PdFe$_2$BaO$_6$ (space group P2$_1$/c) / ML-DFT (r2SCAN) / universal anisotropy index A^U: 1.1
Zr$_2$Rh$_3$La (space group P6/mmm) / ML-DFT (r2SCAN) / universal anisotropy index A^U: 0.3
Cu$_5$La (space group P6/mmm) / ML-DFT (r2SCAN) / universal anisotropy index A^U: 0.18
Ni$_2$CaSrP$_2$ (space group P$\bar{3}$m1) / ML-DFT (r2SCAN) / universal anisotropy index A^U: 0.27
In$_2$Pt$_2$Pd$_3$ (space group R$\bar{3}$m) / ML-DFT (r2SCAN) / universal anisotropy index A^U: 2.2
Ta$_4$SnB$_3$Ir$_4$ (space group P2) / ML-DFT (r2SCAN) / universal anisotropy index A^U: 0.4
Ni$_9$Ti$_{14}$SrAs$_{13}$ (space group Pmm2) / ML-DFT (r2SCAN) / universal anisotropy index A^U: 0.17
RhRu$_2$Bi$_6$In$_3$ (space group C2/m) / ML-DFT (r2SCAN) / universal anisotropy index A^U: 1.3
NbVNi4 (space group C2/m) / ML-DFT (r2SCAN) / universal anisotropy index A^U: 1.8
LaInO$_2$ (space group P4$_1$) / ML-DFT (r2SCAN) / universal anisotropy index A^U: 0.7
Er2Rh3Si (space group R-3m) / ML-DFT (r2SCAN) / universal anisotropy index A^U: 1.3
Al$_2$Ir$_2$RhCoHf$_2$ (space group P$\bar{4}$m2) / ML-DFT (r2SCAN) / universal anisotropy index A^U: 0.5
V$_6$Co$_5$Fe (space group P1) / ML-DFT (r2SCAN) / universal anisotropy index A^U: 0.4
Ti2FeCoIr2Al2 (space group P-4m2) / ML-DFT (r2SCAN) / universal anisotropy index A^U: 0.10
ZrRuAl5 (space group P4/mmm) / ML-DFT (r2SCAN) / universal anisotropy index A^U: 0.12
Pb$_4$Zn$_2$I$_4$Cl$_2$O$_3$ (space group P$\bar{1}$) / ML-DFT (r2SCAN) / universal anisotropy index A^U: 1.6